Machine-learning estimates, not calculations

At the surrogate HSE level, Ga on In's site next to interstitial Be in bixbyite In2O3 (Ia-3) shows a pairing energy for (Ga_In-Be_i)•• formed from Ga_In× + Be_i•• (energy cost of separating the pair) of 0.4 eV.
At the estimated HSE level, the C–vacancy complex (CCa–VF) in fluorite CaF2 shows a pairing energy for (C_Ca-V_F)′′′ formed from C_Ca′′′ + V_F× (energy cost of separating the pair) of 2.56 eV.
At the surrogate HSE level, Y on Si's site next to a vacancy of Si in Si2N2O (Cmc21) shows a pairing energy for neutral defects (energy cost of separating the pair) of 2.93 eV.
According to surrogate HSE, the Hf–Ti complex (HfIn–TiGa) in monoclinic InGaZnO4 (indium gallium zinc oxide) (No. 10) (chemically ordered alloy) has a pairing energy for neutral defects (energy cost of separating the pair) of -0.12 eV.
According to ML-predicted HSE, the Cl–S complex (ClGe–SGe) in diamond-cubic Ge has a pairing energy for (Cl_Ge-S_Ge)••• formed from Cl_Ge•• + S_Ge• (energy cost of separating the pair) of 2.07 eV.
At the estimated HSE level, P on Ge's site next to interstitial Li in zinc-blende SiGe (F-43m) (an ordered alloy) shows a pairing energy for Fermi level at the valence band maximum (energy cost of separating the pair) of -0.43 eV.
According to ML-HSE, the Se–Co complex (Se_C–Co_i) in zinc-blende SiC has a pairing energy for neutral defects (energy cost of separating the pair) of -0.54 eV.
At the ML-HSE level, Zn on the Al site next to a vanadium interstitial in zinc-blende AlAs (No. 216) shows a pairing energy for neutral defects (energy cost of separating the pair) of 2.34 eV.
According to ML-estimated HSE, the Bi–Cr complex (Bi_Si–Cr_i) in diamond cubic Si has a pairing energy for (Bi_Si-Cr_i)•• formed from Bi_Si• + Cr_i• (energy cost of separating the pair) of -0.31 eV.
According to ML-predicted HSE, the F–P complex (FO–PO) in β-Ga2O3 (No. 12) has a pairing energy for (F_O-P_O)× formed from F_O• + P_O′ (energy cost of separating the pair) of 0.72 eV.
According to estimated HSE, Ba on Hf's site next to interstitial O in monoclinic HfO2 (P21/c) has a pairing energy for neutral defects (energy cost of separating the pair) of 1.6 eV.
At the ML-HSE level, the Sn–Na complex (Sn_In–Na_i) in zinc-blende InP (No. 216) shows a pairing energy for Fermi level in the middle of the gap (energy cost of separating the pair) of -0.34 eV.
At the surrogate HSE level, a gallium divacancy (VGa–VGa) in 3C-GaP shows a pairing energy for (V_Ga-V_Ga)′′ formed from V_Ga′ + V_Ga′ (energy cost of separating the pair) of 0.86 eV.
According to ML-predicted HSE, the Al–Cr complex (Al_Hf–Cr_i) in monoclinic ordered Hf0.5Zr0.5O2 (No. 7) (chemically ordered alloy) has a pairing energy for (Al_Hf-Cr_i)••• formed from Al_Hf′ + Cr_i•••• (energy cost of separating the pair) of 2.23 eV.
At the ML-estimated HSE level, the Y–C complex (Y_Al–C_i) in wurtzite AlN shows a pairing energy for (Y_Al-C_i)•• formed from Y_Al× + C_i•• (energy cost of separating the pair) of 0.53 eV.
At the ML-predicted HSE level, the S–Si complex (SN–SiN) in wurtzite GaN shows a pairing energy for (S_N-Si_N)× formed from S_N• + Si_N′ (energy cost of separating the pair) of 0.41 eV.
According to estimated HSE, the vacancy–Li complex (V_O–Li_i) in α-quartz SiO2 (No. 154) has a pairing energy for Fermi level at the conduction band minimum (energy cost of separating the pair) of 0.85 eV.
At the ML-predicted HSE level, the La–N complex (LaSc–NO) in C-type Sc2O3 shows a pairing energy for (La_Sc-N_O)′ formed from La_Sc× + N_O′ (energy cost of separating the pair) of 0.02 eV.
According to ML-HSE, the As–Sc complex (AsGa–ScGa) in zinc-blende GaAs (No. 216) has a pairing energy for (As_Ga-Sc_Ga)• formed from As_Ga• + Sc_Ga× (energy cost of separating the pair) of 0.05 eV.
According to estimated HSE, the Ba–Sn complex (BaY–SnY) in cubic Y2O3 (No. 206) has a pairing energy for Fermi level at the conduction band minimum (energy cost of separating the pair) of -0.41 eV.
According to surrogate HSE, the Mg–Zr complex (MgZn–ZrZn) in wurtzite ZnO has a pairing energy for Fermi level in the middle of the gap (energy cost of separating the pair) of 0.02 eV.
According to estimated HSE, the Se–Te complex (SeAs–TeAs) in CuAu-I ordered In0.5Ga0.5As (chemically ordered alloy) has a pairing energy for neutral defects (energy cost of separating the pair) of -0.29 eV.
According to ML-estimated HSE, the B–vacancy complex (BSn–VSn) in tetragonal rutile SnO2 has a pairing energy for Fermi level at the conduction band minimum (energy cost of separating the pair) of -0.34 eV.
At the ML-predicted HSE level, the Mn–vacancy complex (MnAl–VO) in α-Al2O3 (No. 167) shows a pairing energy for (Mn_Al-V_O)′′ formed from Mn_Al′′ + V_O× (energy cost of separating the pair) of 1.41 eV.